Estimated by a model fitted to DFT

monoclinic hafnium dioxide (P2$_1$/c), In–P defect pair (In$_\text{Hf}$–P$_\text{O}$)
functional: estimated hybrid DFT (HSE06)
remark: shallow levels aren't counted
(2+/2-) charge transition level above the VBM: 2.72 eV

SiC (P63mc), Zr migration by the vacancy mechanism, 4H, on Si's site, paired with a vacancy of Si, charge +4
functional: ML-estimated hybrid DFT (HSE06)
migration barrier: 4.36 eV